# Output of a DFT surrogate (not calculations)

compound; space group; case; method; result
Nb2Mo4Ga3C3; C2/c; -; ML-r²SCAN; min. plasma freq. 2.22 eV
Sc4C2SBr; P-6m2; -; ML-r²SCAN; min. plasma freq. 0.61 eV
Nb(110) grown on BeF2(01-11), lattice match 2; -; -; ML-r2SCAN+rVV10; shortest distance across the interface 2.21 Å
Y5Ir2Sr; I4/mcm; -; ML-r²SCAN; electrical resistivity times electron MFP 29.7 ×10⁻¹⁶ Ω m²
TiMnGe2; P3; -; ML-r²SCAN; maximum spin moment within an atomic sphere 3.11 μB
Cs2K3TlF6; C2/m; T = 300 K; ML-r²SCAN; v_median of heat-carrying phonons 1.54 km s⁻¹
Sr2Ca3P4; P21/c; -; ML-r2SCAN + SOC; spin splitting of the conduction band 0.0 meV
Ca2ZnSi; P21/m; -; ML-r²SCAN; ρ_calc 2.91 g/cc
LaRbBr4; R-3m; -; ML-r2SCAN+rVV10 shifted to the HSE06 gap; α at 589 nm (direct transitions only) 0.0 per μm
La3ONS2; C2/m; -; ML-r²SCAN; hole polaron effective mass 4.0 mₑ
BiBWO6; P-31c; -; ML-r²SCAN; band gap pressure coefficient -46 meV/GPa
K6I2FCl3; C2/m; -; ML-r2SCAN+rVV10; predicted minimum direct band gap 4.36 eV
Ba2PdAuP2; P-6m2; -; ML-r2SCAN+rVV10; reflectivity at 633 nm 34.6 %
RbSnBi; I-42d; -; ML-r²SCAN; C33 27 GPa
HgCdSi2As4; I-4; neutral As vacancy, As-rich; ML-r²SCAN; ΔM_tot 0.90 μB
CuCoS2; P63/mmc; -; ML-r2SCAN shifted to the HSE06 gap; real part of the refractive index at 589 nm with the electric field perpendicular to c 3.79
Ni3In2Sb2; R-3m; neutral Ni vacancy, Ni-rich; ML-r²SCAN; ΔM_tot 0.00 μB
NpSe2O2; C2/m; -; ML-r2SCAN+rVV10 shifted to the HSE06 gap; n(0) 2.80
AgMn2GeTe4; I-42m; -; ML-r2SCAN+rVV10; spin polarisation P(EF) 18 %
C4H14F5Se2Zn; Ibam; -; ML-r2SCAN+rVV10; E_coh 3.61 eV atom⁻¹
Fe3Ni15Pd4Pt; P2/m; -; ML-r²SCAN; longitudinal sound velocity 5.62 km s⁻¹
K4Ga3Ge3O12(ScH4); P-43n; T = 300 K; ML-r²SCAN; heat-capacity-weighted phonon–phonon linewidth in per cent of frequency 4.50
SrZrF6 (strontium hexafluorozirconate); R-3m; -; ML-r2SCAN shifted to the HSE06 gap; real part of the refractive index at 589 nm with the electric field perpendicular to c 1.52
Cs2GeB4S9; C2; -; ML-r2SCAN+rVV10 shifted to the HSE06 gap; birefringence in the long-wavelength limit 0.152